orthorhombic Ra5Ru2O10 (C222_1) by ML-HSE → high-frequency dielectric constant 4.68